the NbO/InGaP2(001) contact was studied in ML-r2SCAN with HSE06 band edges (remark: this method failed a lab check), where its Schottky barrier Φn equals 0.9 eV.